According to ML-r2SCAN, the (0001) F2Ho2Si surface (space group P-3m1, #164) (from the bulk band edges) (remark: 4f levels left out) has an ionization energy of 3.38 eV. According to ML-r2SCAN on a learned potential's paths, oxygen diffusion via vacancies in CdO6Pb2Sr (space group Aem2, #39) (ion charge: -2, path: the easiest) has a migration barrier of 0.66 eV. At the ML-r2SCAN level, Sc3In2Fe (space group P4/mmm) shows a bulk modulus of 75 GPa. At the ML-r2SCAN+U level, the (1 0 0) BaO7Si2Zn2 surface (space group C2/m, #12) shows a surface energy of 0.85 J/m². According to ML-r2SCAN, quasi-harmonic to first order, AgGaO4Si (space group Pca21, #29) has a mean linear thermal expansion at 300 K by r2SCAN of 7.2 10⁻⁶/K. At the ML-r2SCAN+rVV10 level, niobium(III) iodide (NbI3) (space group Pmmn, #59) shows an estimated band gap of 0.38 eV. At the ML-r2SCAN level, Tl4TiO4 (space group P4/mbm) (remark: without LO-TO splitting) shows a highest zone-center phonon of 739 cm⁻¹. At the ML-r2SCAN+rVV10 level, CaCs2F6Hg (space group Fm-3m, #225) (remark: without LO-TO splitting) shows a highest zone-center phonon of 467 cm⁻¹.